Estimates for ideal, clean interfaces

| Compound | Functional | Remark | Result |
|---|---|---|---|
| tetragonal Ca4P2O(110)/orthorhombic AgCu2PS4(010) | surrogate r2SCAN+rVV10 | - | ideal work of separation (W_sep) 0.62 J m⁻² |
| Hf(0001)/V2O5(001) | surrogate r2SCAN+rVV10 | this method failed a lab check: a work of adhesion's change between two substrates | separation work 4.64 J m⁻² |
| hexagonal LiPd(10-10)/cubic K2SiF6(110) | surrogate r2SCAN+rVV10 | this method failed a lab check: work of separation | ideal work of separation (W_sep) 0.51 J m⁻² |
| P-6m2 WC(10-11) on P63mc MoN(10-11) | surrogate r2SCAN+rVV10 | - | ideal work of separation (W_sep) 6.11 J m⁻² |